ML-HSE06 predicts that amorphous Ga68Ge20Sb12 (at.%) (remark: a learned potential made the glass) has an estimated bandgap without tail states of 1.7 eV.
ML-r2SCAN predicts that the (110) MgIn2SiAs4 surface (space group I-42m) has a surface formation energy of 0.7 J/m2.